Machine-learning estimates, not calculations

At the ML-HSE06 hybrid DFT level, a defect pair of germanium at the silicon position and iodine at the silicon position in 4H-carborundum (remark: shallow levels aren't counted) shows a transition level above valence band (+1/0) of 2.45 eV.

According to ML-r2SCAN meta-GGA, diffusion of the In<sub>Si</sub>-Vac<sub>Si</sub> complex in elemental silicon (q=+1) has a migration barrier of 1.72 eV.